Machine-learning estimates (not first-principles results).

Calculations on orthorhombic BiAl5P4 [Pna2_1, #33] with ML-HSE yield a predicted Eg of 1.52 eV.
Calculations on monoclinic CuAcIO6 [C2, #5] with an ML model of an optimally tuned hybrid with spin-orbit coupling yield a predicted Eg of 3.99 eV.
With ML-HSE, we obtain for cubic Ag2TlC6O6 [F-43m, #216] a predicted Eg of 1.10 eV.
Calculations on Cu7TlS [P4/nmm] with ML-HSE yield a predicted Eg of 0.00 eV.
Calculations on monoclinic WMo2Co2Th2O13 [C2/m, #12] with ML-HSE yield a predicted Eg of 1.81 eV.
With ML-HSE, we obtain for Na7Tl5Cu8BrCl27 [I4/mmm] a predicted Eg of 0.63 eV.
Calculations on monoclinic Cu2LiF5 [C2/c, #15] with ML-HSE yield a predicted Eg of 4.67 eV.
With ML-HSE, we obtain for triclinic NbK2Te3 [P-1, #2] a predicted Eg of 1.50 eV.
Calculations on Ba10Tm2Hf3O19 [R3m] with ML-HSE (remark: 4f levels left out) yield a predicted Eg of 4.44 eV.
Calculations on triclinic In3Na7Se8 [P-1, #2] with ML-HSE yield a predicted Eg of 2.51 eV.
With ML-HSE, we obtain for tetragonal Mn2HgSr4O6S2 [P-4m2, #115] a predicted Eg of 1.18 eV.
Calculations on rhombohedral CrTlSb2Te5 [R-3m, #166] with ML-HSE yield a predicted Eg of 0.38 eV.
Calculations on triclinic NbNaO4 [P-1, #2] with ML-HSE yield a predicted Eg of 4.60 eV.
With ML-HSE, we obtain for monoclinic LiGeSi3As4 [P2/m, #10] a predicted Eg of 1.38 eV.
With ML-HSE, we obtain for TiTeO [C2/m] a predicted Eg of 0.00 eV.
Calculations on CaTaF7 [P21/m] with ML-HSE yield a predicted Eg of 7.78 eV.
Calculations on Cd2GaAsS2 [Pmn21] with ML-HSE yield a predicted Eg of 1.50 eV.
With ML-HSE, we obtain for tetragonal TbSF [P4/nmm, #129] (remark: 4f levels left out) a predicted Eg of 2.12 eV.
Calculations on triclinic ordered Sn1.5Si0.5O6V [P1, #1] with an ML model of an optimally tuned hybrid with spin-orbit coupling yield a predicted Eg of 2.97 eV.
Calculations on SrCu(SO4)2 [P-1] with ML-HSE yield a predicted Eg of 4.13 eV.
With ML-HSE, we obtain for triclinic CoZn3P4 [P1, #1] a predicted Eg of 0.06 eV.
Calculations on rhombohedral Fe2Mn4La3Si3P3 [R3m, #160] with ML-HSE yield a predicted Eg of 0.00 eV.
With ML-HSE, we obtain for Ba6Pd5O15 [C2] a predicted Eg of 2.66 eV.
With ML-HSE, we obtain for cubic CaIrTh [F-43m, #216] a predicted Eg of 0.00 eV.